Machine-learning estimates, not calculations

When Te_O bound to a nearest-neighbour O vacancy in the +2 charge state in Al2O3 (corundum) is calculated with ML-r2SCAN, the rate-limiting migration barrier is 3.41 eV.
We ran surrogate HSE06 on one P atom in place of a host O atom immediately neighbouring C occupying one Si site in Si2N2O [Cmc21] and found that its binding energy (positive if they attract) (C_Si(+1) + P_O(+2) → C_Si–P_O(+3)) is 2.47 eV.
When Li at an interstitial site next to vanadium at an interstitial site in α-quartz silicon(IV) oxide [P3_221] is calculated with estimated hybrid DFT (HSE06) (remark: shallow levels aren't counted), the transition level above valence band (0/-1) is 7.67 eV.
We ran ML-predicted HSE06 on an extra, interstitial hydrogen atom beside scandium in place of one gallium atom in β-Ga2O3 and found that its binding energy (positive if they attract) (Fermi level at the host's own trapped hole's level) is 0.09 eV.
We ran ML-predicted HSE06 on an extra Mn atom between lattice sites adjacent to the Cl interstitial in diamond cubic Si [Fd-3m] and found that its charge-conserving binding energy for Cl_i(+1) + Mn_i(0) → Cl_i–Mn_i(+1) is 0.99 eV.
When interstitial F atoms in the +1 charge state in bixbyite Y2O3 is calculated with ML-predicted r2SCAN, the rate-limiting migration barrier is 2.08 eV.
We ran ML-estimated HSE06 on the interstitial Fe atom in charge state 0 in HfZrO4 [Pc] (ordered ferroelectric) and found that its energy barrier for diffusion (excluding formation) is 1.56 eV.
We ran estimated HSE06 on the nearest-neighbour pair of interstitial N and the Ca-on-Ga substitution in wurtzite GaN and found that its fixed-charge binding energy (q = +2) is 1.92 eV.
We ran surrogate HSE06 on S on O's site next to Zn on Ge's site in quartz-type GeO2 (remark: shallow levels aren't counted) and found that its +2/+1 level relative to the VBM is 2.1 eV.
We ran surrogate r2SCAN on the +1 state of diffusing Na interstitials in monoclinic ZrO2 and found that its migration barrier is 2.34 eV.
When the Ni_i defect adjacent to substitutional P on the Ga site in zinc-blende GaAs is calculated with ML-predicted HSE06, the binding energy associated with P_Ga(0) + Ni_i(0) → P_Ga–Ni_i(0) is 0.54 eV.
We ran surrogate HSE06 on a Si_O substitution paired with a Sr_Sn substitution in tetragonal SnO and found that its pair binding energy (Si_O(+4) + Sr_Sn(0) → Si_O–Sr_Sn(+4)) is 0.56 eV.